Calculated results with some random noise added

The N-Y pair (N_O–Y_Hf) in orthorhombic HfO₂ [Pca2₁] was studied in approximate HSE, where its binding energy (positive if they attract) (N_O(+3) + Y_Hf(-1) → N_O–Y_Hf(+2)) equals 0.9 eV.